Properties predicted by machine learning for real and hypothetical materials (not first-principles results)

ML-DFT (r2SCAN) gives hexagonal CuDy3Se7Sn (space group No. 173) a shear modulus of elasticity of 24.9 GPa.